Predictions of a model fitted to DFT for real and hypothetical materials.

crystal; space group; system; theory; heat of solution from its element [eV]
Zn (zinc); Fm3̄m; dilute Sn impurity; ML-r²SCAN; 0.84